Neural-network predictions for materials that may not exist.

Calculations on amorphous Sb12Se71S17 with ML-r²SCAN+rVV10 (remark: a learned potential made the glass) yield a ρ of 4.17 g cm⁻³.
Calculations on GeSiTeSe glass (atomic ratio Ge:Si:Te:Se = 51:14:25:10) with ML-r²SCAN+rVV10 (remark: a learned potential made the glass) yield a ρ of 4.91 g cm⁻³.
Calculations on amorphous Si61Fe39 oxynitride with 16% N with ML-r²SCAN+rVV10 (remark: a learned potential made the glass) yield a ρ of 3.23 g cm⁻³.
With ML-r²SCAN+rVV10, we obtain for Sr19.1Si11.2Zr8.9Mg7.5O26.7N26.7 glass (remark: a learned potential made the glass) a ρ of 4.16 g cm⁻³.
Calculations on Si31.2Ca4.3O60N4.5 glass with ML-r²SCAN+rVV10 (remark: a learned potential made the glass) yield a ρ of 2.42 g cm⁻³.
Calculations on Si28.8Sr11.8O39.2N20.2 glass with ML-r²SCAN+rVV10 (remark: a learned potential made the glass) yield a ρ of 3.27 g cm⁻³.
With ML-r²SCAN+rVV10, we obtain for Si28B7.5La1.9O47.6N15 glass (remark: a learned potential made the glass) a ρ of 2.58 g cm⁻³.
With ML-r²SCAN+rVV10, we obtain for Si19.1B18.4O55.6N6.9 glass (remark: a learned potential made the glass) a ρ of 2.09 g cm⁻³.
With ML-r²SCAN+rVV10, we obtain for SiAsSbTe glass (atomic ratio Si:As:Sb:Te = 34:24:18:24) (remark: a learned potential made the glass) a ρ of 4.67 g cm⁻³.
With ML-r²SCAN+rVV10, we obtain for LaTiAsSe glass (atomic ratio La:Ti:As:Se = 8:4:12:76) (remark: a learned potential made the glass) a ρ of 4.60 g cm⁻³.
Calculations on Hf25.2Y5.2Al4.5O65 glass with ML-r²SCAN+rVV10 (remark: a learned potential made the glass) yield a ρ of 8.25 g cm⁻³.
Calculations on non-crystalline CoTaB (atomic ratio Co:Ta:B = 80:9:11) with ML-r²SCAN (remark: a learned potential made the glass) yield a ρ of 9.88 g cm⁻³.
Calculations on Si22.9Al9.1Sr4.4O63.7 glass with ML-r²SCAN+rVV10 (remark: a learned potential made the glass) yield a ρ of 2.67 g cm⁻³.
Calculations on non-crystalline NiSiP (atomic ratio Ni:Si:P = 81:3:16) with ML-r²SCAN (remark: a learned potential made the glass) yield a ρ of 8.23 g cm⁻³.
With ML-r²SCAN, we obtain for MoBN glass (atomic ratio Mo:B:N = 11:9:80) (remark: a learned potential made the glass) a ρ of 3.66 g cm⁻³.
With ML-r²SCAN+rVV10, we obtain for B25.6Al14.4O60 glass (remark: a learned potential made the glass) a ρ of 2.26 g cm⁻³.
With ML-r²SCAN+rVV10, we obtain for Ta22.6Lu8.4O69 glass (remark: a learned potential made the glass) a ρ of 8.10 g cm⁻³.
With ML-r²SCAN+rVV10, we obtain for Y21Si15.8O63.2 glass (remark: a learned potential made the glass) a ρ of 4.14 g cm⁻³.
Calculations on non-crystalline PtTaNb (atomic ratio Pt:Ta:Nb = 53:38:9) with ML-r²SCAN (remark: a learned potential made the glass) yield a ρ of 15.46 g cm⁻³.
Calculations on TaNbBC glass (atomic ratio Ta:Nb:B:C = 36:18:23:23) with ML-r²SCAN (remark: a learned potential made the glass) yield a ρ of 11.30 g cm⁻³.
Calculations on La21.8Ti8.4Y8O61.7 glass with ML-r²SCAN+rVV10 (remark: a learned potential made the glass) yield a ρ of 5.63 g cm⁻³.
With ML-r²SCAN+rVV10, we obtain for amorphous Zr50S50 (remark: a learned potential made the glass) a ρ of 5.50 g cm⁻³.
Calculations on Al20.9Si20.1O34.3N24.8 glass with ML-r²SCAN+rVV10 (remark: a learned potential made the glass) yield a ρ of 2.95 g cm⁻³.
Calculations on GaNbTeS glass (atomic ratio Ga:Nb:Te:S = 21:8:62:9) with ML-r²SCAN+rVV10 (remark: a learned potential made the glass) yield a ρ of 5.24 g cm⁻³.
With ML-r²SCAN, we obtain for non-crystalline CoY (atomic ratio Co:Y = 88:12) (remark: a learned potential made the glass) a ρ of 7.95 g cm⁻³.
With ML-r²SCAN+rVV10, we obtain for Al24.7Si12.7O62.5 glass (remark: a learned potential made the glass) a ρ of 2.82 g cm⁻³.
Calculations on amorphous Si60Zn25La15 oxide with ML-r²SCAN+rVV10 (remark: a learned potential made the glass) yield a ρ of 3.65 g cm⁻³.
Calculations on Pb27.1Si15.3O57.6 glass with ML-r²SCAN+rVV10 (remark: a learned potential made the glass) yield a ρ of 6.60 g cm⁻³.
With ML-r²SCAN, we obtain for amorphous W61Co30Si9 (remark: a learned potential made the glass) a ρ of 15.69 g cm⁻³.
With ML-r²SCAN+rVV10, we obtain for amorphous Si85La8Sr7 oxynitride with 54% N (remark: a learned potential made the glass) a ρ of 3.29 g cm⁻³.
With ML-r²SCAN+rVV10, we obtain for amorphous Te50Hf32Ti18 oxide (remark: a learned potential made the glass) a ρ of 6.23 g cm⁻³.
With ML-r²SCAN+rVV10, we obtain for amorphous Zr31As37Se32 (remark: a learned potential made the glass) a ρ of 5.42 g cm⁻³.